Machine-learning estimates, not calculations

Pd on Si's site next to Pt on Si's site in 4H-SiC was studied in ML-estimated HSE06, where its charge-neutral pair binding energy equals 0.46 eV.
A N interstitial beside a H atom at an interstitial site in diamond-cubic Ge (space group Fd-3m) was studied in ML-predicted HSE06, where its binding energy (positive if they attract) (H_i(+1) + N_i(-1) → H_i–N_i(0)) equals 2.24 eV.
Within ML-HSE06, Be on Zn's site next to Se on S's site in zinc-blende ZnS (space group F-43m) is found to have a binding energy (attraction positive) for Be_Zn(0) + Se_S(0) → Be_Zn–Se_S(0) of 0.17 eV.
Within ML-predicted HSE06, Ca on Sn's site next to Cu on Sn's site in rutile SnO2 (space group P42/mnm) is found to have a neutral complex dissociation energy of 1.5 eV.